Calculated results with some random noise added

{"compound": "monoclinic hafnium(IV) oxide", "system": "yttrium–zirconium defect pair (Y_Hf–Zr_Hf)", "method": "approximate HSE06", "(+/0) level relative to the valence band maximum [eV]": 0.04}
{"compound": "zircon-type hafnium(IV) silicate", "system": "nitrogen–yttrium defect pair (N_O–Y_Hf)", "method": "approximate HSE06", "(0/−) level relative to the valence band maximum [eV]": 1.84}